Rough figures, taken from calculations and perturbed at random.

The table lists the approximate DFT (r2SCAN) energy of the highest-lying transition state in which the impurity atom moves for vacancy-assisted diffusion of substitutional manganese on ruthenium sites in Ru (P63/mmc, hcp) as about 0.79 eV.
Q: What is the approximate DFT (r2SCAN) transition level ε(1+/2+) measured from the VBM for the (Au_Si + Na_i) complex in Si-I (remark: at or just beyond a band edge in HSE06)? A: -0.2 eV.
The approximate hybrid DFT (HSE06) prediction for the E_seg (relative to bulk In0.5Ga0.5P) of substitutional Mg on the Al, Ga or In site at the In0.5Al0.5P/In0.5Ga0.5P(001) heterointerface (incorporated dose: 1.55x10^14 at/cm2) is -0.01 eV.
Based on approximate DFT (r2SCAN), the transition level ε(0/1+) measured from the VBM for a vacancy of O next to a vacancy of O in rhombohedral LaAlO3 (R-3c) is estimated at 2.9 eV.
For the (Nb_Hf + S_O) complex in monoclinic HfO2 (P21/c) (remark: a level of Nb_Hf–S_O may be missing), we find the approximate hybrid DFT (HSE06) metastable transition level ε(2+/3+) measured from the VBM to be 2.61 eV.
